Machine-learning estimates, not calculations

ML-predicted r²SCAN+rVV10 predicts that Fdd2 Y₃Ge₅(001) grown on Pm3̄m NdZn(110) has a W_sep of 2.02 J/m².
ML-predicted r²SCAN+rVV10 predicts that Pnma YFeO₃(110) grown on P6₃/mmc WS₂(0001) has a W_sep of 0.36 J/m².
ML-predicted r²SCAN+rVV10 gives P6/mmm YB₂(112̄0) grown on Cmce Bi₂TeO₆(010) (remark: this method failed a lab check: work of separation) a W_sep of 3.19 J/m².
ML-predicted r²SCAN+rVV10 predicts that P6₃/mmc Os(0001) grown on P3₁21 Se(101̄0) (remark: this method failed a lab check: work of separation) has a W_sep of 2.77 J/m².